ML-r²SCAN gives La2W2Al2C (lanthanum tungsten aluminum carbide) in C2/m a G-modulus of 52 GPa.
ML-r2SCAN+rVV10 gives FeTeSe2O8 in C2/c a G-modulus of 22.1 GPa.